| crystal | symmetry | functional | absorption of a small sphere in water (700 to 1350 nm) [μm²/μm³] |
|---|---|---|---|
| Sc₂NiAuGa₄ intermetallic | Amm2 | ML-DFT-r2SCAN | 4.20 |
| SrZr₅Sb₃ (strontium zirconium antimonide) | P6₃/mcm | ML-DFT-r2SCAN | 5.47 |
| Zn₅In₆Al intermetallic | C2/m | ML-DFT-r2SCAN | 1.63 |
| Ca₃HfPd₄ intermetallic | P4/mmm | ML-DFT-r2SCAN | 4.30 |